compound & space group & system & theory & remark & result \\
\hline
Nb₂Si₃Sb & #26 & - & ML-r2SCAN & - & heat of formation -0.38 eV atom⁻¹ \\
Si₀.₂₈Se₀.₂₄S₀.₁₉Sb₀.₁₆Ge₀.₁₃ glass & - & - & ML-r2SCAN+D3 & a learned potential made the glass & ΔEf -0.19 eV atom⁻¹ \\
1L-SnO in contact with Ti₃C₂Cl₂ & - & - & ML-r2SCAN+rVV10 & - & unrelaxed work of adhesion 0.19 J/m² \\
C₂₀H₁₈CdF₂O₁₀ & #2 & - & ML-HSE06 & - & predicted band gap 4.14 eV \\
Ni₂Hf₃Si₃ & #63 & - & ML-r2SCAN & - & plasma energy ħω_p 3.18 eV \\
Zn0.5Cd0.5S/Al0.75Ga0.25P on In0.5625Al0.4375P(001) & - & - & ML-HSE06 + spin-orbit coupling & this method failed a lab check & band offset CBM(Al₀.₇₅Ga₀.₂₅P) − CBM(Zn₀.₅Cd₀.₅S) 0.14 eV \\
BeZnSe₂ & #122 & Lu_Zn defect & ML-HSE06 & further charges may be stable & donor level (1+/0) above Ev 3.00 eV \\
Tm₂Te₃Se₃ & #63 & - & ML-PBEsol & - & electrical resistivity at 300 K 29.4 μΩ·cm \\
La₂Cu₆Ge₃Ir₂Ru & #123 & - & ML-HSE06 & - & predicted band gap 0.00 eV \\
AuNbIn2 & P4/mmm & - & ML-r2SCAN & - & plasma energy ħω_p 4.35 eV \\
LaAlO₃/NaSbO₃ heterostructure, coherently strained to (001)-oriented SrTiO₃ & - & - & an ML model of a dielectric-dependent hybrid + spin-orbit coupling & this method failed a lab check & band offset CBM(NaSbO₃) − CBM(LaAlO₃) -2.82 eV \\
Li₄N & #194 & - & ML-r2SCAN & - & electrical resistivity at 300 K 13.3 μΩ·cm \\